# Output of a DFT surrogate for real and hypothetical materials (not first-principles results)

Ca6PtAu2N (calcium platinum gold nitride) (space group No. 14) | ML-DFT (r2SCAN) | E_form (SOC) -0.80 eV per atom